Predictions of a model fitted to DFT for possibly hypothetical materials (not first-principles results):

compound  space group  case  theory  remark  result
fcc Pd(110)/trigonal MgI2(0001), lattice match 2  -  -  ML-r2SCAN+rVV10  this method failed a lab check  work of separation 0.75 J/m²
amorphous Hf74Nb19Zr7 oxide  -  -  ML-r2SCAN with HSE06's shift  a learned potential made the glass; this method failed a lab check  estimated Tauc gap 4.40 eV
LiSr4IrW2O12  P4/mmm  -  ML-r2SCAN+U  -  electronic permittivity 5.36
cesium silver antimony chloride  No. 225  neutral Cl monovacancy (V_Cl), in the chlorine-rich limit  ML-r2SCAN+rVV10  -  defect formation energy 2.84 eV
ZrNbB4(21-30) surface  No. 191  -  ML-r2SCAN  -  surface energy 2.87 J/m2
a-Ta-Pb-Ge-Ti-O (cation ratio Ta:Pb:Ge:Ti = 71:12:12:5)  -  -  ML-r2SCAN+rVV10  a learned potential made the glass  Young's modulus 78 GPa
RbTl2VSe4  I-42m  -  ML-r2SCAN+rVV10  -  bulk modulus 24.0 GPa
Pm-3m LaZn(110) on P2/c Lu2WO6(101), fit 2  -  -  ML-r2SCAN+rVV10  this method failed a lab check  work of separation 1.89 J/m²
RbKMg2As2  P4mm  -  ML-r2SCAN  -  mean lattice thermal conductivity with one isotope of each element at 300 K by the Boltzmann equation in r2SCAN 2.98 W/(m K)
Li2VNiGeO6  Imma  -  ML-r2SCAN+U  -  estimated band gap 1.47 eV
rhombohedral RbNdO2(0001) with a CrB-type NiB(010) overlayer  -  -  ML-r2SCAN+rVV10 with HSE06 band edges  this method failed a lab check; 4f levels left out  electron barrier 4.11 eV
Ce3PuN6(101) surface  No. 2  -  ML-r2SCAN  -  ionization energy 3.95 eV